InGaAs (37.5% In)/InAlAs (25% In) heterostructure, coherently strained to (001)-oriented AlAs0.75P0.25 by ML-HSE06+SOC (remark: this method failed a lab check) -> electron barrier from the first layer into the second 0.4 eV
Zn0.3125Cd0.6875Se/Al0.625Ga0.375As0.4375Sb0.5625 on InP(001) by ML-HSE06+SOC (remark: this method failed a lab check) -> electron barrier from the first layer into the second 1.0 eV
In0.1875Ga0.8125As0.5625P0.4375/InAlP (31.25% In) heterostructure, coherently strained to (001)-oriented GaAs by ML-HSE06+SOC (remark: this method failed a lab check) -> electron barrier from the first layer into the second -0.1 eV
InAsP (93.75% P)/Al0.5625Ga0.4375As0.375Sb0.625 heterostructure, coherently strained to (001)-oriented InP by ML-HSE06+SOC (remark: this method failed a lab check) -> electron barrier from the first layer into the second 0.8 eV
HgMgSe (68.75% Hg)/Zn0.5625Mg0.4375Se0.8125Te0.1875 heterostructure, coherently strained to (001)-oriented GaSb by ML-HSE06+SOC (remark: this method failed a lab check) -> electron barrier from the first layer into the second 1.3 eV
AlAsSb (87.5% Sb)/In0.8125Ga0.1875As0.625Sb0.375 heterostructure, coherently strained to (110)-oriented AlSb by ML-HSE06+SOC (remark: this method failed a lab check) -> electron barrier from the first layer into the second -1.3 eV
InGaAs (75% In)/InP heterostructure, coherently strained to (110)-oriented GaAs by ML-HSE06+SOC (remark: this method failed a lab check) -> electron barrier from the first layer into the second 0.4 eV
InAsP (81.25% P)/ZnSTe (62.5% Te) heterostructure, coherently strained to (001)-oriented InAs by ML-HSE06+SOC (remark: this method failed a lab check) -> electron barrier from the first layer into the second 0.7 eV